Properties predicted by machine learning for known or invented materials (not first-principles results):

When the AlGaAs (Al content 93.75%)/In0.25Al0.5625Ga0.1875As0.375Sb0.625 heterojunction, strained to GaAs (001) is calculated with ML-HSE06 + spin-orbit coupling (remark: this method failed a lab check), the valence band offset (Al0.9375Ga0.0625As relative to In0.25Al0.5625Ga0.1875As0.375Sb0.625) is -1.20 eV.